These calculated values have been blurred a little, so none is exact.

Applied to Be at the B position complexed with C at the B position in c-boron nitride, approximate hybrid DFT (HSE06) gives the binding energy (positive if they attract) (Be_B(-1) + C_B(+1) → Be_B–C_B(0)) as about 0.5 eV.
The approximate r2SCAN+rVV10 with HSE06 band edges value of the electron barrier from the lower sheet into the upper for the 2D heterostructure MoSeTe/MoxW1−xSe2 (x = 0.5) is about 0.04 eV.
This section concerns Mg at the Si position complexed with Sc at the Si position in 4H-carborundum (P63mc), whose binding energy (positive if they attract) (between neutral defects) in approximate hybrid DFT (HSE06) is about 0.23 eV.
According to approximate PBE0, the binding energy (positive if they attract) (Al_Ga(0) + N_O(+4) → Al_Ga–N_O(+4)) for Al at the Ga position complexed with N at the O position in monoclinic gallium sesquioxide (remark: Al_Ga–N_O(+4) has rearranged away from the named sites; the host may rearrange around Al_Ga–N_O(+4)) equals -0.08 eV.
The binding energy (positive if they attract) (between neutral defects) that approximate hybrid DFT (HSE06) assigns to Al at the Si position complexed with B at the Si position in beta-trisilicon tetranitride (P63/m) is about 0.84 eV.
Within the approximate DFT (r2SCAN) approximation, the unrelaxed work of separation for a film of largely disordered IrTl on amorphous HfO2, interfacial oxygen 4.5 nm⁻² (remark: a learned potential made the glass) takes the value about 2.1 J/m².
As for Mn in place of Al or Ga at the interface of Al0.5Ga0.5As on GaAs(001) (1.56×10¹⁴ per cm²), the segregation energy (from the interior of GaAs) with approximate DFT (r2SCAN) comes out at 0.08 eV.
The entry for Na_i at the Ge/Si0.25Ge0.75(001) heterointerface (areal density 1.59 × 10¹⁴ cm⁻²) (remark: the alloy is an ordered stand-in) records the approximate hybrid DFT (HSE06) energy relative to the main interface site (as an interstitial, in the interior of Si0.25Ge0.75) as about -0.05 eV.
